Crystal, Symmetry, Functional, Result
PoI₂Cl₂, "C2, #5", ML-r2SCAN and r2SCAN+rVV10, optical permittivity ε_opt 5.5
BiNa₃O₄, "P2/c, #13", ML-HSE06 hybrid DFT, optical permittivity ε_opt 3.4
NaBe4P3, Cmcm, ML-r2SCAN meta-GGA, optical permittivity ε_opt 7.8
Zr2V3PO14, P212121, ML-r2SCAN+U, optical permittivity ε_opt 3.5
SnWO4, Pbcn, ML-r2SCAN meta-GGA, optical permittivity ε_opt 5.2
Ga₅Nd₃SiO₁₄, "Pcca, #54", ML-r2SCAN meta-GGA, ε_∞ (r2SCAN) 3.6
CaBeH4, P42/mnm, ML-HSE06 hybrid DFT, optical permittivity ε_opt 3.7
P₄O₇Se, "P1̄, #2", ML-r2SCAN meta-GGA, optical permittivity ε_opt 3.0
Hf₂AlTlO₇, "Cmcm, #63", ML-r2SCAN meta-GGA, optical permittivity ε_opt 4.7
CuInGeSe4, I-4, ML-HSE06 hybrid DFT, optical permittivity ε_opt 7.5
CrBi₂O₆, "Aea2, #41", ML-HSE06 hybrid DFT, optical permittivity ε_opt 5.5
SrSi(BO3)2, P21, ML-r2SCAN meta-GGA, ε_∞ (r2SCAN) 2.8
Ga₂BeGeP₄, "I4̄2m, #121", ML-r2SCAN meta-GGA, ε_∞ (r2SCAN) 10
AlZnKF₆, "Pnma, #62", ML-r2SCAN meta-GGA, ε_∞ (r2SCAN) 2.0
Sr₃BO₄F, "I4/mcm, #140", ML-r2SCAN meta-GGA, optical permittivity ε_opt 3.0
CuLi₂P, "F4̄3m, #216", ML-HSE06 hybrid DFT, optical permittivity ε_opt 10
AlRbCs₂F₆, "R3̄m, #166", ML-r2SCAN meta-GGA, optical permittivity ε_opt 2.2
Mn2MoSn4O12, P-6c2, ML-HSE06 hybrid DFT, optical permittivity ε_opt 4.5
AlGa₂AgO₅, "P6̄m2, #187", ML-r2SCAN meta-GGA, optical permittivity ε_opt 4.2
Fe₂Ba₃O₆, "I4/mmm, #139", "ML-HSE06, on the structure from r2SCANh", HSE06 electronic dielectric constant 4.4
Mg2(AsO4)(OH), Pnnm, ML-r2SCANh, optical permittivity ε_opt 2.6
HgZn₃Li₂Na₂S₆, "Cmcm, #63", ML-r2SCANh, optical permittivity ε_opt 4.7
MgP₂S₄·2H₂O, "Fddd, #70", ML-HSE06 hybrid DFT, optical permittivity ε_opt 3.4
C₁₆H₁₄FeMg₆S₄, "P1̄, #2", ML-HSE06 hybrid DFT, optical permittivity ε_opt 3.5
Cu₂BiAgF₈, "I422, #97", ML-HSE06 hybrid DFT, optical permittivity ε_opt 2.8
Al₆Sr₃Se₆S₂O₄, "Cccm, #66", ML-HSE06 hybrid DFT, optical permittivity ε_opt 4.1
AlGeAs₄S₄, "P3, #143", ML-r2SCAN meta-GGA, ε_∞ (r2SCAN) 6.9
ZnCl₂, "Pa3̄, #205", ML-PBE0, optical permittivity ε_opt 3.4
CaCsGeTe₃, "P3̄1m, #162", ML-r2SCAN and r2SCAN+rVV10, optical permittivity ε_opt 6.0
Ag₂Ba₃S₄, "C2/m, #12", ML-r2SCAN and r2SCAN+rVV10, optical permittivity ε_opt 5.6
Sb₄Te₃S₃, "R3m, #160", ML-r2SCAN and r2SCAN+rVV10, optical permittivity ε_opt 23
MoDyO₄Br, "P1̄, #2", ML-r2SCAN meta-GGA, optical permittivity ε_opt 3.7